interface between Sb(0001) and KCl(110) by ML-r2SCAN+rVV10 (remark: this method failed a lab check) => ideal work of separation 0.19 J/m^2
SrCa<sub>3</sub>O<sub>4</sub> in Pm-3m, Li in an interstitial position by an ML model of the study of a defect (r2SCAN, against HSE06's band edges) (remark: further charges may be stable) => defect formation energy E<sub>f</sub> (E<sub>F</sub> at midgap, most favorable chemical potentials) 0.62 eV
Ti<sub>3</sub>Rh<sub>5</sub> on an AlSb(001) substrate by ML-r2SCAN with HSE06 band edges (remark: this method failed a lab check) => E<sub>c</sub> − E<sub>F</sub> at the interface 1.06 eV
interface between In(101) and SnO<sub>2</sub>(101) by ML-r2SCAN+rVV10 with HSE06 band edges => E<sub>c</sub> − E<sub>F</sub> at the interface -0.29 eV
In<sub>0.0625</sub>Al<sub>0.5</sub>Ga<sub>0.4375</sub>N–Al<sub>0.25</sub>Ga<sub>0.75</sub>N heterointerface on a (10−10) ZnO substrate by ML-HSE06+SOC (remark: this method failed a lab check) => band offset CBM(Al<sub>0.25</sub>Ga<sub>0.75</sub>N) − CBM(In<sub>0.0625</sub>Al<sub>0.5</sub>Ga<sub>0.4375</sub>N) -0.09 eV
glassy La<sub>0.63</sub>Bi<sub>0.37</sub>O<sub>1.5</sub> by ML-r2SCAN (remark: a learned potential made the glass) => static relative permittivity ε<sub>r</sub> 23.3
KNaMgH<sub>4</sub> in P6<sub>3</sub> by ML-r2SCAN => effective mass of electrons 0.76 m0
a-Al<sub>2</sub>O<sub>3</sub> covered by Zr<sub>3</sub>Sc, interfacial oxygen 2 nm⁻² by ML-r2SCAN (remark: a learned potential made the glass; this method failed a lab check) => WF_eff 3.57 eV
amorphous SiO<sub>2</sub>–HfO<sub>2</sub> dielectric stack incorporating a layer of Ti–U–O with cation fractions of 50% Ti and 50% U by ML-r2SCAN (remark: a learned potential made the glass; this method failed a lab check; the HfO2 is largely crystalline) => change in threshold voltage -0.208 V
amorphous Ge49Sb12Se39 by ML-r2SCAN+D3 (remark: a learned potential made the glass) => estimated E<sub>g</sub> (without band tails) 1.22 eV
ZrSiTe/ML ZrSe<sub>2</sub> contact by ML-r2SCAN+rVV10 => unrelaxed work of adhesion 0.27 J/m^2
Ag<sub>3</sub>LiAs<sub>2</sub>O<sub>7</sub> in C222<sub>1</sub>, T = 300 K by ML-r2SCAN => isotopically pure lattice thermal conductivity 0.62 W m-1 K-1
Y<sub>0.5</sub>Bi<sub>0.5</sub>Al<sub>0.5</sub>Lu<sub>0.5</sub>O<sub>3</sub>–NaTaO<sub>3</sub> heterointerface on a (001) YInO<sub>3</sub> substrate by an ML model of a dielectric-dependent hybrid+SOC (remark: this method failed a lab check) => band offset VBM(Y<sub>0.5</sub>Bi<sub>0.5</sub>Al<sub>0.5</sub>Lu<sub>0.5</sub>O<sub>3</sub>) − VBM(NaTaO<sub>3</sub>) 0.86 eV
La<sub>3</sub>Zn<sub>2</sub>Ge<sub>2</sub> in Immm by ML-r2SCAN => G 40.4 GPa
Ni<sub>3</sub>B on a ZnTe(110) substrate by ML-r2SCAN with HSE06 band edges (remark: this method failed a lab check) => E<sub>c</sub> − E<sub>F</sub> at the interface 1.03 eV
Mn<sub>2</sub>O<sub>2</sub>(OH)<sub>3</sub> in Cm by ML-r2SCAN+U+rVV10 => estimated electronic band gap 0.86 eV
La<sub>2</sub>AuAs<sub>2</sub>O in C2/m by ML-r2SCAN => ΔH<sub>f</sub> -1.92 eV per atom
glassy Ga<sub>20</sub>Si<sub>23</sub>Te<sub>57</sub> by ML-r2SCAN+rVV10 (remark: a learned potential made the glass) => elastic modulus (E) 26.0 GPa
amorphous Se18Ge29Sn16Te37 by ML-r2SCAN+rVV10 (remark: a learned potential made the glass) => elastic modulus (E) 26.8 GPa
SrYCuSbO<sub>6</sub> in P1 by ML-r2SCAN+U => estimated electronic band gap 1.98 eV
(110) Hf<sub>2</sub>CrSi<sub>2</sub> surface in P4/mbm by ML-PBEsol => vacuum work function 4.02 eV
In<sub>2</sub>BiAs in P-4m2 by ML-r2SCAN+rVV10 => α<sub>V</sub>/3 at room temperature 5.6 ppm/°C
LaNiRu in Imma by ML-r2SCAN => G 31.1 GPa
melt-quenched amorphous Ge<sub>13</sub>Si<sub>21</sub>Ti<sub>66</sub> by ML-r2SCAN with HSE06's shift (remark: a learned potential made the glass; this method failed a lab check) => estimated optical band gap E<sub>g</sub> from the Tauc plot 2.98 eV